Properties predicted by machine learning for possibly hypothetical materials.

## amorphous Al-La-Hf-O-N (cation ratio Al:La:Hf = 36:33:31, N/(N+O) = 0.4)
ML-r²SCAN results
remark: a learned potential made the glass
ε(0): 19.6

## SrO2 (strontium peroxide) in Pnma
ML-r2SCAN+rVV10 results
hole mass: 2.15 m₀

## film of PtGeSe(100) [Pca21] on MgO(100) [Fm-3m]
ML-r2SCAN+rVV10 results
remark: this method failed a lab check
work per unit area to separate the interface into two free surfaces: 0.50 J/m²

## Zn2Al3Sb3Te2 in Cmc21, at 300 K
ML-r2SCAN+rVV10 results
monoisotopic lattice thermal conductivity: 11.7 W/(m K)

## PdF4 (palladium tetrafluoride) in Fdd2, N incorporated on the F sublattice
ML-HSE06 results
remark: further charges may be stable
E(1+/0) - E_VBM: 0.70 eV

## copper aluminum tin selenide (CuAlSnSe4) in I-4, Nb incorporated on the Sn sublattice
ML-HSE06 results
remark: further charges may be stable
E(0/1-) - E_VBM: 1.35 eV

## GeBr2 (germanium dibromide) in Pnma, H in an interstitial position
an ML model of the study of a defect (r2SCAN+rVV10, against HSE06's band edges) results
remark: further charges may be stable
E_form (mid-gap Fermi level, growth conditions favoring the defect): 1.63 eV

## Sr2MgMoO6 in Fm-3m, O migration by the vacancy mechanism, charge: -2, path: the easiest
ML-HSE06 on a learned potential's paths results
migration barrier Em: 0.84 eV

## strontium scandium oxide (Sr2Sc2O) in P4/mmm, (1 1 0) surface plane
ML-r²SCAN results
surface energy γ: 0.59 J/m²

## Cd2SeTe(001)–NbRh3 interface
ML-r²SCAN results
γ_int: 0.99 J/m²

## Ca2Cu7Al intermetallic in P-4m2
ML-r²SCAN results
electrical resistivity at 300 K: 9.7 uOhm cm

## interface between Re(0001) and SrO(110) (rock salt structure)
ML-r2SCAN+rVV10 results
remark: this method failed a lab check
reversible work per unit area to separate the interface into two free surfaces: 1.50 J/m²

## HoVO4 (holmium orthovanadate) in P21/c, (1 0 0) surface plane, from the bulk band edges
ML-HSE06 results
remark: 4f levels left out
ionization potential: 8.72 eV

## Fm-3m PbSe(110) on Pbam Bi2Al4O9(100), fit 2
ML-r2SCAN+rVV10 with HSE06 band edges results
valence band lineup (PbSe measured from Bi2Al4O9): 2.41 eV

## W3MoCr4 in P4/mmm, (111) surface
ML-r²SCAN results
work function: 4.34 eV

## Ti3N2H in P-3m1
ML-r²SCAN results
shear modulus μ: 136 GPa

## indium cobalt rhodium oxide (In2CoRh3O9) in R-3
ML-r2SCAN+U results
hole mass: 4.9 m₀

## film of ScNi2(100) [Fd-3m] on InBi(001) [P4/nmm]
ML-r2SCAN+rVV10 results
remark: this method failed a lab check
work per unit area to separate the interface into two free surfaces: 2.12 J/m²

## Zr16PbC8Te7 in I4/mmm
ML-r²SCAN results
K0: 109 GPa

## calcium hafnium oxide (Ca2HfO4) in Pnma
ML-r²SCAN results
shear modulus μ: 44.9 GPa

## interface between Pt(111) and Mo2N(100) (anti-anatase structure)
ML-r2SCAN+rVV10 results
remark: this method failed a lab check
reversible work per unit area to separate the interface into two free surfaces: 4.07 J/m²

## Mg2CdO2S in Cmc21, In on Cd's site, in the growth that favours it most
ML-r2SCAN with HSE06 band edges results
remark: further charges may be stable
ΔHf (EF = E_VBM + Eg/2): -0.44 eV

## GaPd5Cu intermetallic in P4/mmm, (1 0 1) surface plane
ML-r²SCAN results
work function: 4.73 eV

## potassium lead scandium oxide (KPb5ScO12) in Pnma, (1 0 1) surface plane
an ML model of the study of adsorption in HSE06 (starting from r2SCAN's structures) results
ΔE_ads(CO) at the HSE06 level: -0.78 eV

## magnesium manganese scandium sulfide (MgMnScS4) in C2/c
ML-r2SCANh results
E_form: -1.59 eV/atom

## Sc12As9Pd2Se6 in I4/mmm
ML-r²SCAN results
electrical resistivity at 300 K: 40.8 uOhm cm

## film of CaSnO3(01-12) [R-3] on Y2MoO6(100) [C2/c]
ML-r2SCAN+rVV10 results
remark: this method failed a lab check
work per unit area to separate the interface into two free surfaces: 1.49 J/m²

## GdRhO3 in Pnma
ML-r2SCAN, quasi-harmonic to first order results
αV/3 at 300 K (r2SCAN): 6.6 10⁻⁶/K

## Rh3Au intermetallic in Imm2
ML-r²SCAN results
ωp: 6.17 eV

## cobalt copper telluride (CoCu2Te3) in Fmmm
ML-r²SCAN results
electrical resistivity at 300 K: 56 uOhm cm

## amorphous Fe87P10Co3
ML-r²SCAN results
remark: a learned potential made the glass
material density: 7.41 g/cc

## rubidium bismuth oxide (RbBiO2) in Cmce, (0 1 0) surface plane
ML-r²SCAN results
surface energy γ: 0.14 J/m²